These calculated values have been blurred a little, so none is exact

Within approximate HSE06, a complex of Y on the Hf site and an extra, interstitial F atom in monoclinic HfO2 (remark: the host may rearrange around Y_Hf–F_i(-1); Y_Hf–F_i can rearrange into a lower defect; the host may rearrange around F_i(0); F_i can rearrange into a lower defect) is found to have a binding energy of the pair in charge state -1 of 0.77 eV.
Be on B's site next to Si on B's site in cubic BN was studied in approximate HSE06, where its binding energy in the neutral charge state equals 7.6 eV.
Within approximate HSE06, Sn substituting for In immediately neighbouring Zn occupying one In site in bixbyite In2O3 is found to have a defect-pair binding energy for Sn_In(+1) + Zn_In(0) → Sn_In–Zn_In(+1) of 0.31 eV.
Within approximate HSE06, a chromium atom at an interstitial site beside gold in place of one silicon atom in diamond cubic Si [Fd-3m] is found to have an energy lowering upon pairing, Au_Si(0) + Cr_i(+1) → Au_Si–Cr_i(+1) of 1.08 eV.